Learned estimates of DFT results for possibly hypothetical materials (not calculations)

Formula  Symmetry  Case  Theory  Result
YN  Fm3̄m, #225  for T = 300 K  ML-DFT (r2SCAN)  median lifetime (heat carriers) 9.2 ps
Pm-3m NdHg(100) on Fm-3m LiBr(100)  -  -  ML-r2SCAN+rVV10  shortest distance across 3.05 Å